Surrogate-model predictions

crystal, case, method, remark, transition level below conduction band (+4/+3) [eV]
4H-CSi, defect pair of C-site Ru and Si-site vanadium, ML-estimated HSE06, shallow levels aren't counted, 3.11